compound  space group  functional  universal anisotropy
Np4Se7O  Ibam  ML-DFT-r2SCAN  0.256